crystal  symmetry  case  functional  remark  result
PbTiO3/K0.5Ag0.5Ta0.75Sb0.25O3 heterostructure (substrate: BaSn0.25Ti0.75O3(001))  -  -  an ML model of a dielectric-dependent hybrid+SOC  this method failed a lab check  CBO (K0.5Ag0.5Ta0.75Sb0.25O3 − PbTiO3) 0.37 eV
GdZn2  Fd-3m  -  ML-r2SCAN meta-GGA  -  modulus of elasticity in shear 37.3 GPa
PbTiO3/Ba0.5Sr0.5TiO3 on SrTiO3(001)  -  -  an ML model of a dielectric-dependent hybrid+SOC  this method failed a lab check  VBO (PbTiO3 − Ba0.5Sr0.5TiO3) 0.89 eV
I4/mmm Mn3Ga(001) on R-3c Al2O3(01-12), fit 2  -  -  ML-r2SCAN+rVV10  this method failed a lab check  work of separation 1.58 J/m^2
Nb(110)/Sc2Si2O7(110) interface  -  -  ML-r2SCAN+rVV10  this method failed a lab check  work of separation 1.53 J/m^2
ZrCu2  I4/mmm, tetragonal  -  ML-r2SCAN+rVV10  -  predicted energy band gap 0.00 eV
P0.5Ga0.27Ge0.23O2.12 glass  -  -  ML-r2SCAN+rVV10  a learned potential made the glass  formation energy relative to the pure elements -2.16 eV/atom
crystalline NbAl/amorphous Al2O3, with 4.5 interfacial O atoms per nm²  -  -  ML-r2SCAN meta-GGA  a learned potential made the glass; this method failed a lab check  effective work function 4.12 eV
RbBa(NH2)3  C2/c  -  ML-r2SCAN meta-GGA  -  bulk elastic modulus 17.8 GPa
Y6N5 (1 3 1) surface  C2/m, monoclinic  -  ML-r2SCAN meta-GGA  -  r²SCAN adsorption energy of H -0.88 eV
Sn0.45Ge0.27Zn0.24In0.04O1.74 glass  -  -  ML-r2SCAN meta-GGA  a learned potential made the glass  static dielectric constant 12.9
Tl2ThTe3  C2/m, monoclinic  -  ML-r2SCAN+rVV10  -  ΔE_f -0.93 eV/atom
BaTeO3 (10-11) surface  R-3m, rhombohedral  -  ML-r2SCAN+U  -  VBM depth below vacuum 5.08 eV
tetragonal TlInSe2(100)/tetragonal CuGaSe2(101) interface, lattice match 2  -  -  ML-r2SCAN+rVV10 with HSE06 band edges  -  VBO (TlInSe2 − CuGaSe2) -0.38 eV
AgAl3Sb2Se2  P-4m2, tetragonal  Se antisite on the Sb site (SeSb)  ML-HSE06 hybrid DFT  further charges may be stable  (1+/0) CTL above the VBM 1.51 eV
Zn2MnO4  Imma, orthorhombic  -  ML-r2SCAN+U  -  predicted energy band gap 1.13 eV
MgBO3  P-1, triclinic  -  ML-r2SCAN+U  -  bulk elastic modulus 116 GPa
K2TlH18N6Cl3  P1, triclinic  -  ML-r2SCAN+rVV10  -  m_h* 5.7 m0
HfCO4  P-421m  -  ML-HSE06 hybrid DFT  -  predicted energy band gap 5.92 eV
Ti0.55Nb0.23Si0.22O2.12 glass  -  -  ML-r2SCAN with HSE06's shift  a learned potential made the glass; this method failed a lab check  predicted E_Tauc 4.21 eV
Mg3Ni4In  P4/mmm  -  ML-r2SCAN meta-GGA  -  ΔE_f -0.13 eV/atom
K2NiSi2  Cmcm  -  ML-r2SCAN+rVV10  without LO-TO splitting  highest optical phonon frequency at Γ 515 cm⁻¹
Ba0.4Mg0.3Zr0.3O1.3 glass  -  -  ML-r2SCAN+rVV10  a learned potential made the glass  mass density ρ_m 4.89 g/cm3
bcc Cr(100) deposited on tetragonal AlInP2(001) [zincblende (100)]  -  -  ML-r2SCAN+rVV10  this method failed a lab check  work of separation 2.03 J/m^2